Q: What does ML-r2SCAN meta-GGA give for monoclinic Ba3 Ca1 Ge1 N4 (No. 9)?
A: The electronic permittivity by r2SCAN is 6.24.

Task: estimate the ML-r²SCAN and r²SCAN+rVV10 result for AlSn2PSe4S4 (P-1).
Answer: electronic permittivity 5.70

Task: estimate the ML-HSE06, on the structure from r²SCAN result for triclinic Ag1 Ba1 Ge1 Na1 S4 (No. 2).
Answer: electronic permittivity in HSE06 4.70

Q: What does ML-HSE06 hybrid DFT give for Ti2Mn6S11O44 (Fdd2)?
A: The electronic permittivity is 2.96.

Task: estimate the ML-r²SCAN and HSE06 result for tetragonal Mo1 N9 W2 Y3 (No. 87).
Answer: electronic permittivity 7.00

Task: estimate the ML-r2SCAN meta-GGA result for Na2BiSbSe4 (P-43m).
Answer: electronic permittivity 10.0

Task: estimate the ML-HSE06 hybrid DFT result for triclinic Cr2 O15 Ti6 (No. 2).
Answer: electronic permittivity 5.61

Task: estimate the ML-r²SCAN and r²SCAN+rVV10 result for tetragonal Al1 Ba1 Ga1 O4 (No. 125).
Answer: electronic permittivity 3.13

Q: What does ML-r2SCAN meta-GGA give for monoclinic O8 Sn1 Sr1 V2 (No. 15)?
A: The electronic permittivity is 3.50.

Task: estimate the ML-HSE06, on the structure from r²SCAN result for triclinic Mg5 Mo4 O30 Sr10 W1 (No. 2).
Answer: electronic permittivity 4.11

Task: estimate the ML-r2SCAN meta-GGA result for MgLaGa3OS6 (P21).
Answer: electronic permittivity by r2SCAN 5.06

Q: What does ML-r2SCAN meta-GGA give for monoclinic F16 Fe3 La1 Li1 Na3 (No. 15)?
A: The electronic permittivity is 2.36.

Q: What does ML-r²SCAN+U give for monoclinic Ir1 O9 V3 (No. 15)?
A: The electronic permittivity is 6.52.

Q: What does ML-r2SCAN meta-GGA give for Ca6Ga2P2Se5 (P63/mmc)?
A: The electronic permittivity by r2SCAN is 6.71.

Task: estimate the ML-HSE06 hybrid DFT result for tetragonal Ga8 Sn3 Te17 (No. 75).
Answer: electronic permittivity 10.6

Q: What does ML-HSE06 hybrid DFT give for tetragonal Cu1 Se1 Tl1 (No. 129)?
A: The electronic permittivity is 12.1.

Q: What does ML-HSE06, on the structure from r²SCAN give for AcBiO3 (Ia-3)?
A: The electronic permittivity in HSE06 is 4.17.

Task: estimate the ML-r²SCAN+U and HSE06 result for MnGa3O6 (C2/m).
Answer: electronic permittivity 3.90

Task: estimate the ML-r²SCAN0 result for monoclinic Rb2 S6 Te1 Zn2 (No. 15).
Answer: electronic permittivity 4.63

Task: estimate the ML-r2SCAN meta-GGA result for orthorhombic As1 F1 O4 Sn2 (No. 40).
Answer: electronic permittivity 4.04

Q: What does ML-r2SCAN meta-GGA give for Sr2Ca2P2Se (I4/mmm)?
A: The electronic permittivity is 6.77.

Task: estimate the ML-HSE06 hybrid DFT result for orthorhombic Ag1 S2 Sc1 Se1 Sr1 (No. 63).
Answer: electronic permittivity 6.49

Q: What does ML-r2SCAN meta-GGA give for orthorhombic Cu1 O3 Si1 (No. 74)?
A: The electronic permittivity is 3.27.

Task: estimate the ML-r2SCAN meta-GGA result for C19H13BrO3S (Pmn21).
Answer: electronic permittivity by r2SCAN 3.06

Q: What does ML-r²SCANh give for triclinic Gd1 O14 Rb2 Sr4 Y5 (No. 2)?
A: The electronic permittivity is 3.40.

Q: What does ML-HSE06, on the structure from r²SCAN give for trigonal Bi2 Mg1 O6 (No. 162)?
A: The electronic permittivity in HSE06 is 4.59.

Q: What does ML-HSE06 hybrid DFT give for Be4B6O12S (P63mc)?
A: The electronic permittivity is 3.00.

Q: What does ML-r²SCANh give for Ac4Mg2Ti5O18 (Pnnm)?
A: The electronic permittivity is 4.76.

Task: estimate the ML-r2SCAN meta-GGA result for tetragonal Ca1 Cs2 F8 (No. 97).
Answer: electronic permittivity 2.58

Q: What does ML-r2SCAN meta-GGA give for SrBiMnFeO5 (P4/nmm)?
A: The electronic permittivity is 6.08.

Q: What does ML-r2SCAN meta-GGA give for monoclinic Sr$_2$CaWO$_6$?
A: The electronic permittivity by r2SCAN is 3.98.

Q: What does ML-r2SCAN meta-GGA give for HoOCl (P4/nmm)?
A: The electronic permittivity is 3.95.